# Machine-learning estimates for known or invented materials

U2K5O4F9 (C2/c, No. 15) was studied in ML-DFT (r2SCAN), where its predicted lowest direct bandgap equals 2.8 eV.
the Y-Np-In-Pt compound Y3Np2In2Pt4 (C2/m, No. 12) was studied in ML-DFT (r2SCAN), where its mean imaginary dielectric constant ε₂ due to interband transitions at wavelengths of 800 to 2500 nm equals 36.
Ag at the Ga position in ordered GaAs0.75P0.25 (P-43m, No. 215) was studied in ML-r2SCAN, against HSE06's band edges, where its ionisation energy of the defect's deepest level with respect to the closer band edge equals 0.6 eV.
Bi3Sc6Cl2Te (C2/m, No. 12) was studied in ML-DFT (r2SCAN), where its mean atomic volume equals 25 Å³ per atom.
the Hf-Rh compound Hf5Rh3 (P4/mmm, No. 123) was studied in ML-DFT (r2SCAN), where its single-crystal elastic constant C13 equals 134 GPa.
Within ML-r2SCAN with spin–orbit coupling, In2Mg2I5Cl3 (Cmcm, No. 63) is found to have a k-linear spin-splitting coefficient of the valence band of 0.000 eV Å.
Within ML-DFT (r2SCAN), Mg3IrAl3As2 (magnesium iridium aluminum arsenide) (P-31m, No. 162) is found to have an imaginary part of the interband dielectric function at 1.25 eV of 5.9.
Within ML-r2SCAN and r2SCAN+rVV10, FrSmS2 (francium samarium sulfide) (R-3m, No. 166) is found to have an α_el of 17 Å³ per formula unit.